A fitted model's guesses for known or invented materials (not first-principles results)

ML-r2SCAN gives orthorhombic Cs2AgP in Cmcm, orthorhombic an electronic contribution to the dielectric constant of 6.22.
ML-r2SCAN gives monoclinic ordered Mg0.8Cd0.2Te in P2_1, monoclinic an ion-clamped dielectric constant (r²SCAN) of 5.35.
ML-HSE06 predicts that Ni2MnO2(BO3) in Pbam has an electronic contribution to the dielectric constant of 4.48.
ML-r2SCANh predicts that orthorhombic Sr6Zn3TeO12 in Fddd, orthorhombic has an electronic contribution to the dielectric constant of 3.56.
ML-HSE06 predicts that orthorhombic Zn3As2O8 in Cmce, orthorhombic has an electronic contribution to the dielectric constant of 3.37.
ML-r2SCAN gives orthorhombic Ca15Si2Ge4N18 in Fddd, orthorhombic an ion-clamped dielectric constant (r²SCAN) of 5.10.
ML-HSE06 predicts that tetragonal AgCa2AlSe4 in I-42m, tetragonal has an electronic contribution to the dielectric constant of 5.07.
ML-r2SCAN and r2SCAN+rVV10 gives triclinic PrNdSiSnS6 in P1, triclinic an electronic contribution to the dielectric constant of 6.94.